Task: estimate the ML-r2SCAN+rVV10 result for Ba2 K2 O2 S1 (C2/m, no. 12).
Answer: predicted E$_g$^dir 2.5 eV

Q: What does ML-r2SCAN meta-GGA give for Cu1 Nd3 O7 Sn1 (P6$_3$, no. 173) (remark: 4f levels left out)?
A: The predicted E$_g$^dir is 2.1 eV.

Q: What does ML-r2SCAN+U give for Li6 Mn1 O4 (P4$_2$/nmc, no. 137)?
A: The predicted E$_g$^dir is 3.3 eV.

Task: estimate the ML-r2SCAN+rVV10 result for F3 H9 N2 O3 Si11 (P$\bar{1}$, no. 2).
Answer: predicted E$_g$^dir 2.8 eV

Q: What does ML-HSE06 hybrid DFT give for I5 Pb2 Rb1 (I4/mcm, no. 140)?
A: The predicted E$_g$^dir is 3.0 eV.

Q: What does ML-r2SCAN meta-GGA give for Hf5 Na4 O12 (P$\bar{3}$m1, no. 164)?
A: The predicted E$_g$^dir is 3.6 eV.

Q: What does ML-HSE06 hybrid DFT give for H16C11NO6 (Immm)?
A: The predicted E$_g$^dir is 3.6 eV.

Q: What does ML-r2SCAN+rVV10 give for S9 Sb2 Sc4 (C2/m, no. 12)?
A: The predicted E$_g$^dir is 1.6 eV.

Q: What does ML-HSE06 hybrid DFT give for I6H16Ag2Cl4N2 (P21/c)?
A: The predicted E$_g$^dir is 3.3 eV.

Q: What does ML-r2SCAN+rVV10 give for Ga1 Mo1 O7 Ta1 (R3, no. 146)?
A: The predicted E$_g$^dir is 3.0 eV.

Q: What does ML-r2SCAN meta-GGA give for Ag3 In2 O12 Sb3 (C2/c, no. 15)?
A: The predicted E$_g$^dir is 0.3 eV.

Q: What does ML-HSE06 hybrid DFT give for TaNiIn (F-43m)?
A: The predicted E$_g$^dir is 0.8 eV.

Task: estimate the ML-r2SCAN+rVV10 result for Ac1 Cl2 F5 Pb2 (I$\bar{4}$, no. 82).
Answer: predicted E$_g$^dir 4.8 eV

Task: estimate the ML-HSE06 hybrid DFT result for Ga26 H22 Mn1 N12 (P$\bar{1}$, no. 2).
Answer: predicted E$_g$^dir 2.1 eV

Q: What does ML-r2SCAN+U+rVV10 give for Br6 Hg1 Ni2 (P$\bar{1}$, no. 2)?
A: The predicted E$_g$^dir is 2.2 eV.

Q: What does ML-r2SCAN meta-GGA give for Cr4 Ga1 Li1 S8 (F$\bar{4}$3m, no. 216)?
A: The predicted E$_g$^dir is 1.2 eV.